These calculated values have been blurred a little, so none is exact

* zinc-blende GaSb in F-43m, Ga on Sb's site next to a vacancy of Sb: approximate HSE06 (remark: Ga_Sb–v_Sb can rearrange into a lower defect; v_Sb can rearrange into a lower defect) association energy (energy cost of separating the pair) for Ga_Sb⁻² + Vac_Sb⁺¹ -> (Ga_Sb–Vac_Sb)⁻¹ 0.83 eV